Estimated by a model fitted to DFT

surrogate r2SCAN+rVV10 gives Al(111) on PtCoO2(01−12) (delafossite structure) (remark: this method has passed no lab check, and failed one on pairs that react) a W_sep of 2.7 J/m^2.

surrogate r2SCAN+rVV10 predicts that a film of cubic HoHg(100) on rhombohedral Ti₂O₃(0001) has a W_sep of 2.9 J/m^2.

surrogate r2SCAN+rVV10 gives a film of orthorhombic Pd₂B(101) on cubic LaB₆(111) a W_sep of 2.1 J/m^2.

surrogate r2SCAN+rVV10 gives Fm-3m Co(100) on Pbcn W2C(111) a W_sep of 4.6 J/m^2.

surrogate r2SCAN+rVV10 gives a film of tetragonal PbTiO₃(100) on orthorhombic LaAsTe(001) a W_sep of 1.5 J/m^2.

surrogate r2SCAN+rVV10 predicts that a film of cubic Mo(111) on cubic ScPd₃(111) has a W_sep of 3.5 J/m^2.

surrogate r2SCAN+rVV10 predicts that a film of tetragonal Ti₅Se₄(100) on cubic PaIr₃(110) has a W_sep of 2.7 J/m^2.

surrogate r2SCAN+rVV10 predicts that a film of cubic Na₃OCl(110) on cubic BaS(100) has a W_sep of 0.4 J/m^2.

surrogate r2SCAN+rVV10 gives a film of tetragonal RuO₂(100) on trigonal Ni₂In₃(101̄0) a W_sep of 1.8 J/m^2.

surrogate r2SCAN+rVV10 gives a film of tetragonal ZnAl₂Te₄(100) on orthorhombic SiSe₂(110) a W_sep of 0.2 J/m^2.

surrogate r2SCAN+rVV10 predicts that a film of cubic YPt₂(111) on hexagonal CoSn(0001) has a W_sep of 3.5 J/m^2.

surrogate r2SCAN+rVV10 gives a film of cubic MgPd(111) on hexagonal AuSn(101̄0) a W_sep of 2.3 J/m^2.